- Fe(110) on NbB(010) (CrB structure): ML-r2SCAN+rVV10 (remark: this method failed a lab check) work of separation 4.49 J/m²
- TiC(001) covered by Zr(0001): ML-r2SCAN+rVV10 (remark: this method failed a lab check) work of separation 3.56 J/m²
- BaSO4(001) covered by W(110): ML-r2SCAN+rVV10 (remark: this method failed a lab check) work of separation 0.61 J/m²
- V-terminated V2AlC(0001) covered by Re(0001): ML-r2SCAN+rVV10 (remark: this method failed a lab check) work of separation 5.85 J/m²
- Ir(111) on B-ended MgB2(0001) (aluminium diboride structure): ML-r2SCAN+rVV10 (remark: this method failed a lab check) work of separation 5.02 J/m²
- MoC(10−10) covered by Pt3Sn(111): ML-r2SCAN+rVV10 (remark: this method failed a lab check) work of separation 3.46 J/m²
- Si-terminated V3Si(111) covered by Os(0001): ML-r2SCAN+rVV10 (remark: this method failed a lab check) work of separation 4.80 J/m²
- PdSi(111) covered by Pd(111): ML-r2SCAN+rVV10 (remark: this method failed a lab check) work of separation 3.79 J/m²
- Cu2O(111) covered by Rh(111): ML-r2SCAN+rVV10 (remark: this method failed a lab check) work of separation 2.43 J/m²
- CuZn(110) on PdCoO2(01−12) (delafossite structure): ML-r2SCAN+rVV10 (remark: this method failed a lab check) work of separation 1.99 J/m²
- Pt3Sn(111) on Ta-ended TaN(10−12) (tungsten carbide structure): ML-r2SCAN+rVV10 (remark: this method failed a lab check) work of separation 4.38 J/m²
- Ir(001) on Ga2O3(0001) (corundum structure): ML-r2SCAN+rVV10 (remark: this method failed a lab check) work of separation 1.63 J/m²
- Ti-terminated Ti3SiC2(0001) covered by AgMg(110): ML-r2SCAN+rVV10 (remark: this method failed a lab check) work of separation 3.05 J/m²
- Nb2O5(100) covered by NiAl(110): ML-r2SCAN+rVV10 (remark: this method failed a lab check) work of separation 1.00 J/m²
- CoSi2(111) covered by Ru(0001): ML-r2SCAN+rVV10 (remark: this method failed a lab check) work of separation 4.46 J/m²
- 4H-structured SiC(11−20) covered by Pd(001): ML-r2SCAN+rVV10 (remark: this method failed a lab check) work of separation 3.54 J/m²